# Learned estimates of DFT results for possibly hypothetical materials (not first-principles results)

ML-r2SCAN meta-GGA gives monoclinic RhAg3CuMg (P2, No. 3) a plasma frequency of 4.84 eV. ML-r2SCAN meta-GGA gives La2Rh9B6 (P6/mmm) a plasma frequency of 3.73 eV. ML-r2SCAN meta-GGA gives Sc5HfPt6 (Immm) a plasma frequency of 6.00 eV. ML-r2SCAN meta-GGA gives hexagonal Au2CoCr15N34 (P6_3/mmc, No. 194) a plasma frequency of 1.25 eV. ML-r2SCAN meta-GGA predicts that tetragonal Re3Tc4 (I4/mmm, No. 139) has a plasma energy in r2SCAN of 7.21 eV. ML-r2SCAN meta-GGA predicts that monoclinic As8Ga2Sb (C2/m, No. 12) has a plasma frequency of 2.28 eV. ML-r2SCAN meta-GGA gives trigonal Rh2Pd3Zn5Ti10 (P3m1, No. 156) a plasma frequency of 1.69 eV. ML-r2SCAN meta-GGA predicts that hexagonal O5Pd3 (P6_3/mcm, No. 193) has a plasma frequency of 1.64 eV.